Neither calculated nor measured, every value below is a machine-learned model's estimate of what the named method would find. Some random noise has been added.

According to ML-estimated hybrid DFT (HSE06), the pair binding energy for neutral pair from neutral constituents (isolated defects minus complex) for the As-Na pair (As<sub>O</sub>–Na<sub>Ce</sub>) in fluorite cerium(IV) oxide equals 3.7 eV.
We report the ML-estimated hybrid DFT (HSE06) binding energy (positive if they attract) (between neutral defects) for a Hf-for-In substitution neighboring a Bi-for-O substitution in bixbyite In₂O₃ (Ia3̄, cubic) as -0.04 eV.
System: an interstitial gold atom at the junction of TiCr₂ (relaxed from COD 1525361) and Si(111) (remark: an idealized interface); functional: ML-estimated DFT (r2SCAN); segregation energy per dopant atom: -2.3 eV.
ML-estimated hybrid DFT (HSE06) | a pair made of hydrogen at a substitutional site and tellurium at a substitutional site (H_Si–Te_Si) in silicon-I | association energy (positive = bound) for neutral pair from neutral constituents | 3.1 eV
For the pair binding energy (neutral pair from neutral constituents, positive means attraction) of Bi on Hf's site next to Ge on Hf's site in HfSiO4 (I41/amd), ML-estimated hybrid DFT (HSE06) yields about 0.8 eV.
The ML-estimated hybrid DFT (HSE06) value of the binding energy of the complex for neutral pair from neutral constituents (positive = bound) for a pair made of a vanadium dopant on a Ti site and a Be dopant on a Ti site in rutile TiO2 (P42/mnm) is about 3.42 eV.
This section concerns the Pd(001)/VB(101) interface after the addition of chlorine at a dose of 1.0e15 cm^-2 (remark: this method has passed no lab check, and failed one on pairs that react), whose film-substrate work of separation (including relaxation, with the impurity remaining on the surface where it is more stable) in ML-estimated r2SCAN+rVV10 is 0.7 J/m².
Turning to interstitial platinum at the boundary between Si(001) and a film of HfH₂ (remark: an idealized interface), the ML-estimated DFT (r2SCAN) segregation energy per dopant atom amounts to -2.1 eV.
For one gold atom in an interstitial position located at the Si(110)/V₃Si boundary (remark: an idealized interface), the segregation energy (final minus initial energy as the dopant leaves the semiconductor interior for the best interface site) at the ML-estimated DFT (r2SCAN) level of theory is -2.60 eV.
Within the ML-estimated r2SCAN+rVV10 approximation, the relaxed work of separation (impurity left on the energetically preferred surface) for Al(111) in contact with tetragonal zirconia-type HfO₂(001) across an interface containing fluorine at a dose of 5.5e14 cm^-2 (remark: this method failed a lab check: a work of adhesion's change between two substrates) takes the value 1.8 J/m².
At the ML-estimated DFT (r2SCAN) level, the bulk-to-interface segregation energy for the Zr_i defect at the Si₃Ge(001) face beneath a layer of a-Al₀.₅Ca₀.₅O₀.₉₁N₀.₂₃ (remark: an idealized interface; a learned potential made the glass) is -0.9 eV.
The ML-estimated hybrid DFT (HSE06) trap binding energy (last interstitial only, all species neutral, positive if trapped) for the vacancy-dopant cluster Te4V in elemental silicon-I with the Fe_i defect attached is 0.6 eV.
Turning to substitutional boron on the Si site sitting between the YPt₂ film and the Si(001) surface (remark: an idealized interface), the ML-estimated DFT (r2SCAN) segregation energy per dopant atom amounts to -0.9 eV.
